| compound | space group | case | method | remark | result |
|---|---|---|---|---|---|
| amorphous Sb60Na24Ti16 oxide | - | - | ML-r²SCAN+rVV10 | a learned potential made the glass | Young's modulus 74 GPa |
| V$_2$B$_3$ (111) (Cmcm)/MoO$_3$ (100) (Pnma) interface | - | - | ML-r²SCAN+rVV10 | this method failed a lab check | work of separation 1.62 J/m² |
| silver gallium selenide | Pna2$_1$ | (010) slab | ML-r2SCAN | - | ionization potential 5.88 eV |
| ScCu/AlAs (110) metal-semiconductor junction | - | - | ML-r2SCAN | - | interface energy -0.46 J/m² |
| RbCuWTe$_4$ | I-4 | (110) slab | ML-r²SCAN+rVV10 | - | surface energy 0.25 J/m2 |
| potassium magnesium vanadate | R-3 | - | ML-HSE06 | - | estimated band gap 5.48 eV |
| a-Sn$_{0.53}$Ga$_{0.27}$Zn$_{0.2}$O$_{1.66}$ | - | - | ML-r2SCAN | a learned potential made the glass | static dielectric constant 13.9 |
| K$_{11}$InTeP$_4$O$_{17}$ | P1 | V$_{\mathrm{K}}$ center | ML-r²SCAN with HSE06 band edges | further charges may be stable | transition level above valence band (+1/0) 0.48 eV |
| CaTl$_2$O$_4$ | Pnma | - | ML-HSE06 | - | electronic permittivity 5.28 |
| Ba9Al4Ca2 | P-3m1 | - | ML-r2SCAN | - | estimated band gap 0.00 eV |
| interface between Pt$_3$Sn (111) and BaF$_2$ (110) | - | - | ML-r²SCAN+rVV10 with HSE06 band edges | - | electron barrier 4.34 eV |
| interface of β-Al$_{0.5}$In$_{0.25}$Ga$_{1.25}$O$_3$ with β-AlGaO$_3$, (−201) orientation, at the in-plane lattice constant of β-Al$_{0.75}$Ga$_{1.25}$O$_3$ | - | - | an ML model of a dielectric-dependent hybrid + spin-orbit coupling | this method failed a lab check | hole barrier from the first layer into the second 0.42 eV |